CaIn2P2 (P63/mmc), C on P's site; ML-r²SCAN with HSE06 band edges (remark: further charges may be stable); (0/-) thermodynamic transition level above the valence band edge 0.00 eV
SnSrN2 (#129), temperature: 300; ML-r2SCAN meta-GGA; Tr(κ_L)/3 of the isotopically pure material at 300 K (BTE, r2SCAN functional) 6.6 W/m-K
amorphous Ta0.7Hf0.3O2.35 on monolayer WS2; ML-r²SCAN with hybrid band edges (remark: a learned potential made the glass; this method failed a lab check); conduction band offset (CBO, Ta0.7Hf0.3O2.35 relative to WS2) 0.93 eV
amorphous Si-Y-Ti-Ta-O-N (cation ratio Si:Y:Ti:Ta = 56:25:13:6, N/(N+O) = 0.38); an ML model of a learned potential; density 3.96 g/cm^3
Si3P4 (#164), (0001) surface plane; ML-r2SCAN meta-GGA; surface energy 0.07 J/m2
Cu2CdSiS4 (Pmn21), Li on Cd's site, in the growth that favours it most; ML-r²SCAN with HSE06 band edges (remark: further charges may be stable); defect formation energy with E_F halfway between the VBM and CBM -0.24 eV
NaYSiO4 (Pnma); ML-r2SCAN meta-GGA; shear modulus μ 54 GPa
Tc3GaHf2O12 (#152); ML-r²SCAN+U; shear modulus μ 109 GPa